Estimated by a model fitted to DFT

{"formula": "wurtzite AlN", "case": "interstitial K beside a Mo_Al substitution", "xc": "ML-estimated HSE06", "remark": "shallow levels aren't counted", "(+2/+1) level measured from the valence band maximum [eV]": 2.69}
{"formula": "β-Ga2O3", "case": "In substituting for Ga next to Li replacing a Ga atom", "xc": "ML-HSE06", "remark": "shallow levels aren't counted", "(0/-1) level measured from the valence band maximum [eV]": 1.36}
{"formula": "polar orthorhombic HfO2", "case": "substitutional In on the Hf site and the La-on-Hf substitution side by side", "xc": "estimated HSE06", "remark": "shallow levels aren't counted", "0/-2 thermodynamic level (from VBM) [eV]": 1.19}
{"formula": "4H-SiC", "case": "Ni at an interstitial site with Cl at a site normally held by C as its nearest neighbour", "xc": "ML-predicted HSE06", "remark": "shallow levels aren't counted", "+1/0 level relative to the VBM [eV]": 2.56}